Zn on the Sn site in rhombohedral MgSnO₃ (magnesium metastannate) [R3̄, #148] was studied in an ML model of the study of a defect (r2SCAN, against HSE06's band edges, with one trapped carrier's self-interaction removed) (remark: further charges may be stable), where its defect's formation energy in mid-gap, under the growth that favours it equals 2.7 eV. A Pb-on-B antisite defect in hexagonal CsPbBSe₃ [P6₃/mmc, #194] (growth conditions giving the lowest defect formation energy) was studied in ML-r2SCAN+rVV10 with HSE06 band edges (remark: further charges may be stable), where its formation energy with Fermi level in mid gap equals 1.0 eV. K on Cs's site in Cs2SO3 [P21/c] (in the growth that favours it most) was studied in ML-r2SCAN with HSE06 band edges (remark: further charges may be stable), where its formation energy with Fermi level in mid gap equals 0.1 eV. A missing H atom in triclinic C₇H₁₂N₂O₃ [P1̄, #2] (growth conditions giving the lowest defect formation energy) was studied in ML-r2SCAN+rVV10 with HSE06 band edges (remark: further charges may be stable), where its formation energy with Fermi level in mid gap equals 1.4 eV. As on O's site in Sc2GeO5 [C2/c] was studied in an ML model of the study of a defect (r2SCAN, against HSE06's band edges) (remark: further charges may be stable), where its defect's formation energy in mid-gap, under the growth that favours it equals 4.2 eV. Within ML-r2SCAN with HSE06 band edges, Dy on Na's site in NaCa2Si3O8(OH) [P-1] (in the growth that favours it most) (remark: further charges may be stable) is found to have a formation energy with Fermi level in mid gap of 2.4 eV. Within ML-r2SCAN+rVV10 with HSE06 band edges, Si on the vanadium site in orthorhombic V₂O₅ (vanadium pentoxide) [Pmmn, #59] (growth conditions giving the lowest defect formation energy) (remark: further charges may be stable) is found to have a formation energy with Fermi level in mid gap of 2.4 eV. Within ML-r2SCAN with HSE06 band edges, N on the O site in trigonal CaMnAl₂O₆ [P3₁12, #151] (growth conditions giving the lowest defect formation energy) (remark: further charges may be stable) is found to have a formation energy with Fermi level in mid gap of 4.1 eV. A missing O atom in trigonal Sr₃Al₃Zr₂TaO₁₄ [P321, #150] (growth conditions giving the lowest defect formation energy) was studied in ML-r2SCAN with HSE06 band edges (remark: further charges may be stable), where its formation energy with Fermi level in mid gap equals -0.5 eV. Within ML-r2SCAN with HSE06 band edges, a missing S atom in monoclinic CaLaIn₃S₇ [P2₁, #4] (growth conditions giving the lowest defect formation energy) (remark: further charges may be stable) is found to have a formation energy with Fermi level in mid gap of 1.0 eV. Within an ML model of the study of a defect (r2SCAN, against HSE06's band edges), Mg on the In site in monoclinic La₂YInO₆ [P2₁/c, #14] (remark: further charges may be stable) is found to have a defect's formation energy in mid-gap, under the growth that favours it of -0.7 eV. Within ML-r2SCAN+rVV10 with HSE06 band edges, Ni on Ag's site in Be2Cd4In3Ag3S12 [R3m] (in the growth that favours it most) (remark: further charges may be stable) is found to have a formation energy with Fermi level in mid gap of 0.4 eV. Interstitial Se in La3BiSe3 [P213] (in the growth that favours it most) was studied in ML-r2SCAN with HSE06 band edges (remark: further charges may be stable), where its formation energy with Fermi level in mid gap equals 1.8 eV. Within ML-r2SCAN with HSE06 band edges, O vacancy in Ag2VO3F [C2/c] (in the growth that favours it most) (remark: further charges may be stable) is found to have a formation energy with Fermi level in mid gap of 2.0 eV. Within ML-r2SCAN+rVV10 with HSE06 band edges, a missing K atom in tetragonal K₃BAs₂ [P4₂/mnm, #136] (growth conditions giving the lowest defect formation energy) (remark: further charges may be stable) is found to have a formation energy with Fermi level in mid gap of 0.8 eV. Within ML-r2SCAN+rVV10 with HSE06 band edges, an interstitial H atom in monoclinic Ba₂GeTe₂Se₂ [P2₁/m, #11] (growth conditions giving the lowest defect formation energy) (remark: further charges may be stable) is found to have a formation energy with Fermi level in mid gap of 1.7 eV. S on P's site in CdP4 [P21/c] (in the growth that favours it most) was studied in ML-r2SCAN with HSE06 band edges (remark: further charges may be stable), where its formation energy with Fermi level in mid gap equals 1.3 eV. Eu on the Zn site in tetragonal Zn₂SnSe₄ [I4̄, #82] (growth conditions giving the lowest defect formation energy) was studied in ML-r2SCAN+rVV10 with HSE06 band edges (remark: further charges may be stable), where its formation energy with Fermi level in mid gap equals 1.6 eV. Within ML-r2SCAN with HSE06 band edges, Pb on the As site in tetragonal MgAs₄ [P4₁2₁2, #92] (growth conditions giving the lowest defect formation energy) (remark: further charges may be stable) is found to have a formation energy with Fermi level in mid gap of 0.8 eV. Within ML-r2SCAN with HSE06 band edges, Ba on the Rb site in monoclinic Rb₂CO₃ (rubidium carbonate) [C2/c, #15] (growth conditions giving the lowest defect formation energy) (remark: further charges may be stable) is found to have a formation energy with Fermi level in mid gap of -0.3 eV. O on Se's site in WMoTe2Se2 [P-6m2] (in the growth that favours it most) was studied in ML-r2SCAN+rVV10 with HSE06 band edges (remark: further charges may be stable), where its formation energy with Fermi level in mid gap equals 1.1 eV. Within an ML model of the study of a defect (r2SCAN, against HSE06's band edges), Ge on W's site in Zn3WN4 [Pmn21] (remark: further charges may be stable) is found to have a defect's formation energy in mid-gap, under the growth that favours it of 2.8 eV. Within ML-r2SCAN with HSE06 band edges, O vacancy in NO2 [P21] (in the growth that favours it most) (remark: further charges may be stable) is found to have a formation energy with Fermi level in mid gap of 0.9 eV. Within an ML model of the study of a defect (r2SCAN, against HSE06's band edges), an interstitial Mg atom in tetragonal ordered Zr₀.₇₅Ti₀.₂₅O₂ [I4̄2m, #121] (remark: further charges may be stable) is found to have a defect's formation energy in mid-gap, under the growth that favours it of 0.3 eV.